trigonal Ho2O2Se(01-11) on top of monoclinic lanthanum tantalate (100) by ML-r2SCAN+rVV10 with HSE06 band edges (remark: 4f levels left out) → ΔEv (Ho2O2Se relative to LaTaO4) 2.8 eV